Machine-learning estimates for materials that may not exist

BaInP2Rb in C2/m, #12 | ML-r2SCAN+rVV10 shifted to the HSE06 gap | n_c(589 nm) 3.08
F4FeLi in Pnma, #62 | ML-r2SCAN+U shifted to the HSE06 gap | n_c(589 nm) 1.55